Estimated by a model fitted to DFT

When an YB2(10-11)/RbCl(100) stack is calculated with ML-estimated r2SCAN+rVV10 (remark: this method failed a lab check: work of separation), the ideal work of separation (W_sep) is 0.4 J/m^2.
When R-3m LiPb(10-11) on P63/mmc V2AlC(0001) is calculated with ML-estimated r2SCAN+rVV10, the ideal work of separation (W_sep) is 2.8 J/m^2.
We ran ML-estimated r2SCAN+rVV10 on an Au(110)/Cu2ZnGeSe4(101) stack (remark: this method failed a lab check: work of separation) and found that its ideal work of separation (W_sep) is 1.3 J/m^2.
We ran ML-estimated r2SCAN+rVV10 on Fm-3m YSb(100) on P4/nmm AgLaOS(102) (remark: this method failed a lab check: work of separation) and found that its ideal work of separation (W_sep) is 0.8 J/m^2.
We ran ML-estimated r2SCAN+rVV10 on a Tl(10-11)/Ag2F(01-11) stack and found that its ideal work of separation (W_sep) is 1.1 J/m^2.
We ran ML-estimated r2SCAN+rVV10 on a PtIn2(110)/CuInSe2(110) stack (remark: this method failed a lab check: work of separation) and found that its ideal work of separation (W_sep) is 1 J/m^2.
When Immm V3B4(112) on Pmn21 Ag3PS4(100) is calculated with ML-estimated r2SCAN+rVV10 (remark: this method failed a lab check: work of separation), the ideal work of separation (W_sep) is 1.8 J/m^2.
When a Dy(10-10)/ZnAl2O4(100) stack is calculated with ML-estimated r2SCAN+rVV10 (remark: this method failed a lab check: work of separation), the ideal work of separation (W_sep) is 3.6 J/m^2.
We ran ML-estimated r2SCAN+rVV10 on the CuAu(101)/aluminium diboride-type MgB2(10−11) interface (remark: this method has passed no lab check, and failed one on pairs that react) and found that its separation work is 2.5 J/m^2.
When a La3TaO7(100)/CaTiO3(010) stack is calculated with ML-estimated r2SCAN+rVV10, the ideal work of separation (W_sep) is 1.6 J/m^2.
We ran ML-estimated r2SCAN+rVV10 on a cubic GeTe(110)/PrOCl(001) stack and found that its ideal work of separation (W_sep) is 0.3 J/m^2.
We ran ML-estimated r2SCAN+rVV10 on P63/mmc Zn(0001) on I-42d AgAlSe2(101) (remark: this method failed a lab check: work of separation) and found that its ideal work of separation (W_sep) is 0.7 J/m^2.